These calculated values have been blurred a little, so none is exact

Formula; Space group; System; Method; Result
4H-SiC; -; phosphorus in place of one silicon atom next to an extra, interstitial hydrogen atom; approximate HSE06; Fermi-level-dependent binding energy at the valence band's top -0.35 eV
monoclinic HfO2; P21/c; first-neighbour pair formed by Zr occupying one Hf site and the S-on-O substitution; approximate HSE06; ε(+4/+2) − E_V 1.86 eV
α-Al2O3; -; V_O vacancy beside a fluorine atom occupying an oxygen site; approximate HSE06; thermodynamic +3/+2 level above the valence band 3.2 eV
Hf0.5Zr0.5O2 in hafnia's polar orthorhombic form, with Hf and Zr in alternate (001) planes; -; W replacing a Hf atom beside C replacing an O atom; approximate HSE06; binding energy (positive if they attract) (C_O(-2) + W_Hf(0) → C_O–W_Hf(-2)) 0.35 eV